Predictions of a model fitted to DFT for materials that may not exist (not first-principles results)

rhombohedral MgIn6GaCo8 [R3] | ML-r²SCAN | transverse acoustic velocity 2.54 km/s
trigonal Na3C2As [P3m1] | ML-r²SCAN | transverse acoustic velocity 2.84 km/s
cubic MgO2 | ML-r²SCAN | transverse acoustic velocity 5.38 km/s
tetragonal Ag2MgSnTe4 [I-4] | ML-r²SCAN+rVV10 | transverse acoustic velocity 1.49 km/s
rhombohedral Rh2B [R3m] | ML-r²SCAN | transverse acoustic velocity 2.63 km/s
monoclinic Pr9Nd3Sn4O28 [Cm] | ML-r²SCAN | transverse acoustic velocity 3.04 km/s
cubic HfLa3Rh [Pm-3m] | ML-r²SCAN | transverse acoustic velocity 1.54 km/s
tetragonal Y2Sc3RhSi4 [P-4m2] | ML-r²SCAN | transverse acoustic velocity 3.60 km/s